- Cu2CdSiTe4 (I-42m), point defect C_i: an ML model of the study of a defect (r2SCAN, against HSE06's band edges) (remark: further charges may be stable) defect formation energy at mid-gap under the most favorable growth conditions 4.24 eV
- mercuric sulfide (HgS) (F-43m), point defect P_S, in the growth that favours it most: ML-r2SCAN+rVV10 with HSE06 band edges (remark: further charges may be stable) formation energy with the Fermi level at midgap 1.17 eV
- IrN2 (P21/c), interstitial F: an ML model of the study of a defect (r2SCAN, against HSE06's band edges) (remark: further charges may be stable) defect formation energy at mid-gap under the most favorable growth conditions 5.69 eV
- FrRaSiPN4 (Cmc21), point defect Si_i, in the growth that favours it most: ML-r2SCAN with HSE06 band edges (remark: further charges may be stable) formation energy with the Fermi level at midgap 5.97 eV
- BiVS4 (C2/c), point defect S_i, in the growth that favours it most: ML-r2SCAN with HSE06 band edges (remark: further charges may be stable) formation energy with the Fermi level at midgap 0.72 eV
- TiGeO4 (I41/a), point defect H_i: an ML model of the study of a defect (r2SCAN, against HSE06's band edges) (remark: further charges may be stable) defect formation energy at mid-gap under the most favorable growth conditions 0.30 eV
- Li2Ga2TeSe3 (C2), point defect Fe_Ga, in the growth that favours it most: ML-r2SCAN+rVV10 with HSE06 band edges (remark: further charges may be stable) formation energy with the Fermi level at midgap 0.43 eV
- NaBiSiO5 (C2/c), interstitial O, in the growth that favours it most: ML-r2SCAN with HSE06 band edges (remark: further charges may be stable) formation energy with the Fermi level at midgap 2.15 eV
- Ba11InSb9 (Iba2), point defect V_In, in the growth that favours it most: ML-r2SCAN with HSE06 band edges (remark: further charges may be stable) formation energy with the Fermi level at midgap 1.14 eV
- bismuth silicon oxide (Bi12SiO20) (I23), point defect Mn_Si: an ML model of the study of a defect (r2SCAN, against HSE06's band edges, with one trapped carrier's self-interaction removed) (remark: further charges may be stable) defect formation energy at mid-gap under the most favorable growth conditions -0.05 eV
- ZnTiO3 (R-3), N on O's site: an ML model of the study of a defect (r2SCAN+rVV10, against HSE06's band edges) (remark: further charges may be stable) defect formation energy at mid-gap under the most favorable growth conditions 2.14 eV
- Zn4Ag2GeTeSe6 (P41), F on Se's site, in the growth that favours it most: ML-r2SCAN with HSE06 band edges (remark: further charges may be stable) formation energy with the Fermi level at midgap 1.25 eV
- Na3BO3 (P21/c), Mg on Na's site, in the growth that favours it most: ML-r2SCAN with HSE06 band edges (remark: further charges may be stable) formation energy with the Fermi level at midgap -0.12 eV
- gamma-magnesium orthogermanate, point defect Ge_i, in the growth that favours it most: ML-r2SCAN with HSE06 band edges (remark: further charges may be stable) formation energy with the Fermi level at midgap 5.19 eV
- Sr2CuGaO3S (P4/nmm), point defect F_O, in the growth that favours it most: ML-r2SCAN with HSE06 band edges (remark: further charges may be stable) formation energy with the Fermi level at midgap 1.73 eV
- CaGeSiO5 (C2/c), point defect Ga_Ge, in the growth that favours it most: ML-r2SCAN with HSE06 band edges (remark: further charges may be stable) formation energy with the Fermi level at midgap 0.18 eV
- barium zinc oxysulfide (BaZnOS) (Pca21), point defect Ni_Zn: an ML model of the study of a defect (r2SCAN, against HSE06's band edges) (remark: further charges may be stable) defect formation energy at mid-gap under the most favorable growth conditions 0.63 eV
- beryllium telluride (BeTe) (P63mc), point defect Cl_i, in the growth that favours it most: ML-r2SCAN with HSE06 band edges (remark: further charges may be stable) formation energy with the Fermi level at midgap 3.39 eV
- MgGeN2 (Pna21), Te on Ge's site, in the growth that favours it most: ML-r2SCAN with HSE06 band edges (remark: further charges may be stable) formation energy with the Fermi level at midgap 5.40 eV
- indium monotelluride (InTe) (R3m), point defect Cl_Te, in the growth that favours it most: ML-r2SCAN+rVV10 with HSE06 band edges (remark: further charges may be stable) formation energy with the Fermi level at midgap 1.01 eV
- Nd6WO12 (R-3), interstitial O, in the growth that favours it most: ML-r2SCAN with HSE06 band edges (remark: further charges may be stable) formation energy with the Fermi level at midgap 1.31 eV
- Ga7AlO12 (P-1), point defect H_i: an ML model of the study of a defect (r2SCAN, against HSE06's band edges) (remark: further charges may be stable) defect formation energy at mid-gap under the most favorable growth conditions 0.18 eV
- CdAlBiTe (Pmn21), point defect V_Te, in the growth that favours it most: ML-r2SCAN+rVV10 with HSE06 band edges (remark: further charges may be stable) formation energy with the Fermi level at midgap 1.69 eV
- Ag2ZnIn2S5 (Cm), interstitial H: an ML model of the study of a defect (r2SCAN, against HSE06's band edges) (remark: further charges may be stable) defect formation energy at mid-gap under the most favorable growth conditions 0.98 eV